Estimated by a model fitted to DFT

| Formula | Functional | Remark | Result |
|---|---|---|---|
| orthorhombic CrB(111)/cubic Laves phase YNi₂(100) junction | surrogate r2SCAN+rVV10 | - | ideal work of separation (W_sep) 3.84 J/m² |
| Fm-3m Pt(100) on Pnma PtGe(011) | surrogate r2SCAN+rVV10 | - | ideal work of separation (W_sep) 3.43 J/m² |
| R-3m Tl2O(0001) on P63mc GaN(10-10) | surrogate r2SCAN+rVV10 | - | ideal work of separation (W_sep) 0.7 J/m² |
| Na(110)/B-terminated aluminium diboride-type TaB₂(0001) | surrogate r2SCAN+rVV10 | this method has passed no lab check, and failed one on pairs that react | separation work 1.82 J/m² |
| hexagonal AlB₂(101̄2)/CrB-type NiB(010) junction | surrogate r2SCAN+rVV10 | - | ideal work of separation (W_sep) 2.69 J/m² |
| palmierite-type Ba₃V₂O₈(0001)/rhombohedral CaPtF₆(011̄2) junction | surrogate r2SCAN+rVV10 | - | ideal work of separation (W_sep) 0.37 J/m² |
| hexagonal WSe₂(0001)/monoclinic CaGa₄O₇(201̄) junction | surrogate r2SCAN+rVV10 | - | ideal work of separation (W_sep) 0.32 J/m² |
| orthorhombic ZrPtGe(001)/trigonal CaCd₂As₂(101̄1) junction | surrogate r2SCAN+rVV10 | this method failed a lab check: work of separation | ideal work of separation (W_sep) 1.45 J/m² |
| Pm-3n V3Sb(110) on Fm-3m ZrO2(110) | surrogate r2SCAN+rVV10 | this method failed a lab check: work of separation | ideal work of separation (W_sep) 3.12 J/m² |
| cubic RuGe(100)/tetragonal Y₂Ge₂O₇(001) junction | surrogate r2SCAN+rVV10 | - | ideal work of separation (W_sep) 1.08 J/m² |
| Cr(110)/C40-type TaSi₂(101̄1) | surrogate r2SCAN+rVV10 | this method has passed no lab check, and failed one on pairs that react | separation work 4.27 J/m² |
| tetragonal ZrS(001)/tetragonal Pb₂ZrTiO₆(110) [perovskite (100)] junction | surrogate r2SCAN+rVV10 | this method failed a lab check: work of separation | ideal work of separation (W_sep) 0.89 J/m² |
| cubic Co₂MnSi(111)/rhombohedral Sr₂NBr(0001) junction | surrogate r2SCAN+rVV10 | this method failed a lab check: work of separation | ideal work of separation (W_sep) 0.64 J/m² |
| C2/m TaSb2(20-1) on I4/mcm Ba3SiO5(001) | surrogate r2SCAN+rVV10 | this method failed a lab check: work of separation | ideal work of separation (W_sep) 0.85 J/m² |
| cubic ZrRh₃(111)/face-centered cubic Pt(100) junction | surrogate r2SCAN+rVV10 | - | ideal work of separation (W_sep) 4.76 J/m² |
| cubic V₃Sb(110)/rhombohedral NaInSe₂(101̄4) junction | surrogate r2SCAN+rVV10 | this method failed a lab check: work of separation | ideal work of separation (W_sep) 2.72 J/m² |